According to ML-r²SCAN and r²SCAN+rVV10, Zn4TeSe3 [R3m] has an optical anisotropy Δn of 0.011.

At the ML-r²SCAN, of the electrons alone, at long wavelengths level, LaGaTeO6 [I-42d] shows an optical anisotropy Δn of 0.039.